Q: What does ML-r2SCAN+rVV10 give for Rb2Ga6Ge3S14 in P-3m1?
A: The predicted Eg is 1.93 eV.

Q: What does ML-r2SCAN meta-GGA give for Ni2 P3 Si1 in #4?
A: The predicted Eg is 0.00 eV.

Task: estimate the ML-r2SCAN+rVV10 result for As3 In1 Pd3 in #156.
Answer: predicted Eg 0.00 eV

Task: estimate the ML-r2SCAN meta-GGA result for La1 Se8 Zr4 in #166.
Answer: predicted Eg 0.00 eV